# Predictions of a model fitted to DFT for known or invented materials

Calculations on tetragonal NaSrGaTeO6 [I-4] (temperature: 300) with ML-r2SCAN yield a κL (avg., isotopically pure, 300 K, r2SCAN-BTE) of 3.18 W m-1 K-1.
With ML-HSE06, we obtain for rhombohedral SiS2F12 [R-3] a predicted energy gap of 7.17 eV.
With ML-r2SCAN, quasi-harmonic to first order, we obtain for rhombohedral La4ThReN5 [R-3m] an αV/3 at 300 K (r2SCAN) of 8.0 ppm/K.
Calculations on La on Ca's site in CaGe2O5 [Pbam] with ML-HSE06 (remark: further charges may be stable) yield a (+1/0) charge transition level above the VBM of 4.95 eV.
Calculations on Sc5Sn3 on 6H-SiC(0001) with ML-r2SCAN with HSE06 band edges (remark: this method failed a lab check) yield a barrier height ΦBn of 0.90 eV.
With ML-r2SCAN+rVV10, we obtain for triclinic C15H12N6O3Zn [P-1] a K0 of 16.9 GPa.
Calculations on orthorhombic Hf3Mo3B4 [Amm2] with ML-r2SCAN yield a G of 174 GPa.
Calculations on a dilute Mo solute in Zr [P63/mmc] with ML-r2SCAN yield an E_sol relative to the pure solute element of 1.24 eV.
Calculations on triclinic Hf7TiO16 [P1] with ML-r2SCAN yield an electron effective mass m* of 18.3 mₑ.
With ML-r2SCAN+rVV10, we obtain for the Rh (110)/1L-phosphorene contact a work of adhesion W_adh for rigid separation of 5.04 J/m^2.
With ML-r2SCAN+rVV10, we obtain for monoclinic SrGa4O7 (100) grown on orthorhombic Si2N2O (100) (remark: this method failed a lab check) a work of separation W_sep of 3.28 J/m^2.
With ML-r2SCAN with HSE06's shift, we obtain for amorphous Se0.63Ge0.16Te0.13Sb0.08 (remark: a learned potential made the glass; this method failed a lab check) a predicted optical band gap Eg from the Tauc plot of 1.36 eV.